Estimated by a model fitted to DFT

Task: estimate the ML-predicted r²SCAN+rVV10 result for a hexagonal Nb3Se4(11-20)/SiO2(110) [I-42d] junction (remark: this method failed a lab check: work of separation).
Answer: interfacial work of separation 1.16 J/m2